Machine-learning estimates, not calculations

## β-Ga₂O₃, diffusion of interstitial phosphorus, q=+1
ML-DFT-r2SCAN results
migration barrier: 0.97 eV

## garnet Al₅Y₃O₁₂, diffusion of interstitial rhenium, q=+2
ML-predicted DFT-r2SCAN results
migration barrier: 1.2 eV

## zinc-blende ZnS, diffusion of interstitial antimony, q=+1
ML-DFT-r2SCAN results
migration barrier: 0.72 eV

## zinc-blende ZnSe, diffusion of the Zr_{Zn}-Va_{Zn} complex, q=0
ML-predicted DFT-HSE06 results
migration barrier: 1.59 eV

## bixbyite Sc₂O₃, diffusion of interstitial vanadium, q=+3
estimated DFT-r2SCAN results
migration barrier: 1.87 eV

## SiC in P63mc, Au migration by the vacancy mechanism, 4H, on C's site, paired with a vacancy of C, charge +1
estimated DFT-r2SCAN results
migration barrier: 4.07 eV

## CdTe in F-43m, S migration by the vacancy mechanism, zinc-blende, on Te's site, paired with a vacancy of Te, charge +1
ML-DFT-r2SCAN results
migration barrier: 1.41 eV

## rutile TiO₂, diffusion of interstitial selenium, q=+6
ML-estimated DFT-r2SCAN results
migration barrier: 1.12 eV

## monoclinic HfO₂, diffusion of the P_{O}-Va_{O} complex, q=-1
surrogate DFT-r2SCAN results
migration barrier: 3.1 eV

## Al2O3 in R-3c, As migration by the interstitial mechanism, corundum, charge +1
ML-DFT-r2SCAN results
migration barrier: 2.15 eV

## β-Si₃N₄, diffusion of interstitial zinc, q=0
surrogate DFT-r2SCAN results
migration barrier: 0.14 eV

## zinc-blende ZnTe, diffusion of the Be_{Zn}-Va_{Zn} complex, q=-2
ML-DFT-r2SCAN results
migration barrier: 1.42 eV

## cuprite Cu₂O, diffusion of interstitial rhenium, q=+3
ML-estimated DFT-r2SCAN results
migration barrier: 1.14 eV

## diamond-cubic C, diffusion of interstitial titanium, q=+2
estimated DFT-r2SCAN results
migration barrier: 1.96 eV

## zinc-blende AlAs, diffusion of the Cd_{Al}-Va_{Al} complex, q=-4
estimated DFT-r2SCAN results
migration barrier: 1.99 eV

## bixbyite In₂O₃, diffusion of interstitial nickel, q=+4
ML-predicted DFT-r2SCAN results
migration barrier: 1.68 eV

## hexagonal La₂O₃, diffusion of the C_{La}-Va_{La} complex, q=-2
ML-DFT-r2SCAN results
migration barrier: 1.93 eV

## GaN in P63mc, Na migration by the vacancy mechanism, wurtzite, on Ga's site, paired with a vacancy of Ga, charge -5
ML-DFT-r2SCAN results
migration barrier: 2.25 eV

## rutile GeO₂, diffusion of interstitial hydrogen, q=-1
ML-estimated DFT-r2SCAN results
migration barrier: 0.71 eV

## diamond-cubic Si, diffusion of interstitial iron, q=+2
surrogate DFT-r2SCAN results
migration barrier: 0.71 eV

## bulk 2H-MoS₂, diffusion of interstitial ruthenium, q=+2
ML-DFT-r2SCAN results
migration barrier: 1.28 eV